In place of calculations or measurements, all entries below give a machine-learned model's estimate of what the named method would yield. Some random noise has been added.

Turning to Te substituting for Si in the interfacial region of Na/Si(110) (remark: an idealized interface), the ML-estimated DFT (r2SCAN) interface segregation energy (lowest-energy interface site minus semiconductor bulk site) amounts to about -2.8 eV.
Applied to a nearest-neighbor P_Si–Sr_Si pair in diamond cubic Si, ML-estimated hybrid DFT (HSE06) gives the pairing energy for neutral pair from neutral constituents (positive means attraction) as 2.0 eV.
As for a substitutional Bi atom at the interface between Pb (fcc) and Si(111) (remark: an idealized interface), the solute segregation energy (energy with the dopant at its preferred interface site less that with it in the semiconductor) with ML-estimated DFT (r2SCAN) comes out at about -1.65 eV.
If you need the binding energy (positive = bound) for neutral pair from neutral constituents for a pair made of an interstitial titanium atom and arsenic on the hafnium site in o-HfO2 (#29), ML-estimated hybrid DFT (HSE06) gives 3.83 eV.
Question: For a complex of a native carbon interstitial and vanadium at an interstitial site in 4H-SiC, what is the binding energy (positive if they attract) (between neutral defects) in ML-estimated hybrid DFT (HSE06)? Answer: about 2.1 eV.
Q: What is the ML-estimated hybrid DFT (HSE06) binding energy (positive if they attract) (between neutral defects) for Te on Si's site next to interstitial Hf in diamond cubic Si (Fd-3m)? A: 0.3 eV.
The E_bind (neutral defects, positive means attraction) for cobalt on a lattice site paired with molybdenum at an interstitial site in Si, according to ML-estimated hybrid DFT (HSE06), is 2.2 eV.
The ML-estimated DFT (r2SCAN) relaxed work of adhesion for the interface between Ta(110) and TiB(101) containing 0.89 ML of Cl (remark: not checked against measurements) is 1.1 J/m^2.
The ML-estimated hybrid DFT (HSE06) prediction for the binding energy E_b (energy released on pairing) for neutral pair from neutral constituents of Na on Si's site next to Sb on Si's site in zinc-blende SiGe (F-43m, an ordered alloy) is 1.2 eV.
Entry for a layer of Cr(110) on a substrate of β-silicon nitride-type Si3N4(10-10) with Al at a dose of 9.1e14 cm^-2 sandwiched between them (remark: this method failed its lab check): ML-estimated r²SCAN+rVV10 work of separation = 2.8 J/m^2.
Next is a single O interstitial held at the SV cluster in diamond cubic Si (Fd-3m), where ML-estimated hybrid DFT (HSE06) puts the trapping energy (energy released when the neutral cluster binds one more neutral interstitial) at about 2.7 eV.
The impurity-modified work of separation obtained with ML-estimated DFT (r2SCAN) for Ir(111) on OsO2(110) with 3.3 atoms of Cl per square nanometre where the two meet (remark: not checked against measurements) is 0.3 J/m^2.
The ML-estimated hybrid DFT (HSE06) binding energy of the complex (neutral defects, energy cost of separating the pair) for N on O's site next to interstitial Sc in monoclinic ZrO2 (P21/c) is about 3.77 eV.
The ML-estimated hybrid DFT (HSE06) value of the binding energy of the complex (neutral defects, energy released on pairing) for a Br-on-O substitution paired with a vanadium-on-Ga substitution in beta-Ga2O3 (C2/m) is -1.0 eV.
Entry for the Rh(001)/B-terminated NbB2(0001) junction incorporating 5.2 atoms of Cl per square nanometre (remark: this method has passed no lab check, and failed one on pairs that react): ML-estimated r²SCAN+rVV10 relaxed work of separation = about 1.8 J/m^2.
For the interface between Pd(111) and Y2SiO5(001) containing 1/2 ML of N (remark: this method failed a lab check: a work of adhesion's change between two substrates), we find the ML-estimated r²SCAN+rVV10 work of separation (relaxed, with the impurity staying on whichever surface gives the lower energy) to be about 0.3 J/m^2.
If ML-estimated r²SCAN+rVV10 is used for an interface holding 7.3 atoms of H per square nanometre between Cr(110) and NbN(110) (remark: this method has passed no lab check, and failed one on pairs that react), the resulting interfacial work of separation (both surfaces relaxed, impurity retained by the one that binds it more strongly) is 2.76 J/m^2.
[ML-estimated DFT (r2SCAN)] The interfacial work of separation (both surfaces relaxed, impurity retained by the one that binds it more strongly) for Ag(111) bonded to baddeleyite-type HfO2(111) with C at an areal density of 10.3 nm^-2 in between (remark: not checked against measurements) is about 0.3 J/m^2.
